Within ML-r²SCAN+rVV10, tetragonal Sb1 Sr2 (I4/mmm, #139) is found to have a widest phonon gap of 1 cm-1. Within ML-DFT-r2SCAN, trigonal O6 Pb1 Zr2 (P-31m, #162) is found to have a widest phonon gap of 16 cm-1. Within ML-DFT-r2SCAN, monoclinic Ga2 O6 Si1 Zn1 (Cm, #8) is found to have a widest phonon gap of 120 cm-1. CaGa2Ge2O8 (P-3) was studied in ML-DFT-r2SCAN, where its widest phonon gap equals 185 cm-1.